According to ML-r2SCAN+rVV10, Ga(010) on HfSiO4(101) (zircon structure) (remark: this method failed a lab check) has a work of separation of 1.1 J/m². At the ML-r2SCAN+rVV10 level, Sb (0001) on C54-type TiSi2 (010) (remark: this method failed a lab check) shows a work of separation of 0.9 J/m². At the ML-r2SCAN+rVV10 level, Sn (100) on HfGeO4 (112) (remark: this method failed a lab check) shows a work of separation of 1.1 J/m². At the ML-r2SCAN+rVV10 level, Mo (110) on WO3 (001) (remark: this method failed a lab check) shows a work of separation of 1.9 J/m². According to ML-r2SCAN+rVV10, Cd(0001) on TaN-ended TaN(11−21) (ε-TaN structure) (remark: this method failed a lab check) has a work of separation of 1.6 J/m². According to ML-r2SCAN+rVV10, Cu3Au (111) on SrMoO4 (112) (remark: this method failed a lab check) has a work of separation of 0.7 J/m². According to ML-r2SCAN+rVV10, Rh (111) on ZnGa2O4 (001) (remark: this method failed a lab check) has a work of separation of 1.4 J/m². According to ML-r2SCAN+rVV10, Nb(110) on NiSi2(111) (fluorite structure) (remark: this method failed a lab check) has a work of separation of 3.8 J/m². At the ML-r2SCAN+rVV10 level, NiAl(110) on Pd-ended PdCoO2(0001) (delafossite structure) (remark: this method failed a lab check) shows a work of separation of 4.8 J/m². At the ML-r2SCAN+rVV10 level, CuZn (110) on OsB2 (210) (remark: this method failed a lab check) shows a work of separation of 2.8 J/m². According to ML-r2SCAN+rVV10, Tl(0001) on NaTaO3(001) (orthorhombic perovskite structure) (remark: this method failed a lab check) has a work of separation of 0.4 J/m². At the ML-r2SCAN+rVV10 level, Ag (001) on Co-ended CoSi (111) (remark: this method failed a lab check) shows a work of separation of 2.3 J/m².